Machine-learning estimates, not calculations

surrogate r²SCAN+rVV10 gives a film of P4/mbm YB4(100) on I4/mcm Ni2B(110) a work of separation of 3.6 J/m².